ML-r2SCAN meta-GGA gives Mn8Cu (space group Fmmm) an energetic preference for ferromagnetism over the lowest-lying alternative ordering of -214 meV per magnetic atom.